Estimates for ideal, clean interfaces

- film of Pnnm PtGe2(110) on Pm-3m YAg(110): surrogate r²SCAN+rVV10 work of separation 2.25 J m-2
- film of P63/mmc Hf(0001) on Cmc21 Si2N2O(110): surrogate r²SCAN+rVV10 (remark: this method failed a lab check: work of separation) work of separation 2.77 J m-2
- film of Fm-3m LuS(100) on P-6m2 ZrTe(11-20): surrogate r²SCAN+rVV10 work of separation 1.45 J m-2
- film of Pnma PtSi(011) on Fm-3m TbAs(100): surrogate r²SCAN+rVV10 work of separation 1.47 J m-2
- film of Fm-3m Pd(111) on Fm-3m CaO(100): surrogate r²SCAN+rVV10 (remark: this method failed a lab check: work of separation) work of separation 1.22 J m-2
- film of Fd-3m Si(100) on Pnma BaCu2S2(001): surrogate r²SCAN+rVV10 work of separation 1.82 J m-2
- Si-terminated Ti3SiC2(0001) with a Pt(001) overlayer: surrogate r²SCAN+rVV10 (remark: this method has passed no lab check, and failed one on pairs that react) work of separation 5.61 J m-2
- film of Fm-3m SrSe(100) on Fd-3m Ge(110): surrogate r²SCAN+rVV10 work of separation 0.51 J m-2